Every entry in this file is a machine-learned estimate of what the listed functional would return, not a calculated or measured result. Some random noise has been added.

Method: estimated hybrid DFT (HSE06); property: association energy (neutral pair from neutral constituents, > 0 is attractive); structure: Li at a substitutional site paired with C at a substitutional site (LiGe–CGe) in α-Ge; value: 1.2 eV.
For a vacancy of Si next to interstitial Cu in diamond cubic Si (Fd-3m), we find the estimated hybrid DFT (HSE06) pair binding energy (positive means attraction) for neutral defects to be 3.1 eV.
Here the overall binding energy for a vacancy with three Bi on neighbouring lattice sites in α-germanium (remark: all defects neutral) is given by estimated hybrid DFT (HSE06) as 4.8 eV.
In the case of the Ta_{Ge}–Mg_{Si} complex in zincblende Si0.5Ge0.5 (F-43m, alloy in an ordered configuration), the pairing energy for neutral pair from neutral constituents (isolated defects minus complex) from estimated hybrid DFT (HSE06) is 1.86 eV.
The table lists the estimated hybrid DFT (HSE06) pairing energy (energy released on pairing) for neutral pair from neutral constituents for Au on Ge's site next to interstitial Ta in zinc-blende SiGe (F-43m, an ordered alloy) as about 1.99 eV.
We report the estimated hybrid DFT (HSE06) binding energy (positive if they attract) (between neutral defects) for Zn on Si's site next to interstitial Cu in zinc-blende SiGe (F-43m, an ordered alloy) as 1.37 eV.
What does estimated hybrid DFT (HSE06) give for the binding energy (positive if they attract) (between neutral defects) of S on Si's site next to interstitial Cr in zinc-blende SiGe (F-43m, an ordered alloy)? 0.87 eV.
For the carbon-nitrogen pair (C(Si)–N(Ge)) in zincblende Si0.5Ge0.5 (ordered alloy structure), we find the estimated hybrid DFT (HSE06) binding energy Eb (positive means attraction) for neutral pair from neutral constituents to be 0.99 eV.
The estimated hybrid DFT (HSE06) number for the pairing energy (neutral defects, positive if bound) of a La–Hf defect pair (La_Ge–Hf_Si) in zinc-blende Si₀.₅Ge₀.₅ (chemically ordered alloy) is 2.76 eV.
With the estimated hybrid DFT (HSE06) functional, the E$_{bind}$ (isolated defects minus complex) for neutral defects for a defect pair of H incorporated on the Ge sublattice and a Fe interstitial (H$_{\mathrm{Ge}}$–Fe$_{\mathrm{i}}$) in zinc-blende SiGe (F$\bar{4}$3m, no. 216, an ordered alloy) works out to about 3.42 eV.
